Surrogate-model predictions

formula & space group & system & theory & result \\
\hline
Si & - & Mg–F complex (Mg_Si–Fᵢ) & ML-predicted HSE06 hybrid DFT & binding energy (positive if they attract) (Mg_Si(-2) + F_i(+1) → Mg_Si–F_i(-1)) 1.74 eV \\
cubic Y₂O₃ & - & Hf–W complex (Hf_Y–W_Y) & ML-HSE06 hybrid DFT & binding energy (positive if they attract) (Hf_Y(+1) + W_Y(+2) → Hf_Y–W_Y(+3)) -0.24 eV \\
4H-SiC & - & P–Pd complex (P_Si–Pd_C) & estimated HSE06 hybrid DFT & binding energy (positive if they attract) (Fermi level at mid-gap) 0.99 eV \\
MgO & - & Hf–Sr complex (Hf_Mg–Sr_Mg) & ML-HSE06 hybrid DFT & binding energy (positive if they attract) (Fermi level at the conduction band's bottom) 0.29 eV \\
Ge & - & H–Pd complex (H_Ge–Pd_Ge) & estimated HSE06 hybrid DFT & binding energy (positive if they attract) (H_Ge(-3) + Pd_Ge(0) → H_Ge–Pd_Ge(-3)) 0.54 eV \\
monoclinic ZrO₂ & - & Ba–H complex (Ba_Zr–Hᵢ) & ML-HSE06 hybrid DFT & binding energy (positive if they attract) (between neutral defects) 3.84 eV \\
HfZrO4 & Pc & vacancy of O next to interstitial Be, an ordered alloy & ML-estimated HSE06 hybrid DFT & binding energy (positive if they attract) (v_O(0) + Be_i(+2) → v_O–Be_i(+2)) 1.24 eV \\
GaP & - & Mn–vacancy complex (Mn_Ga–V_P) & estimated HSE06 hybrid DFT & binding energy (positive if they attract) (Mn_Ga(-1) + v_P(+1) → Mn_Ga–v_P(0)) 1.16 eV \\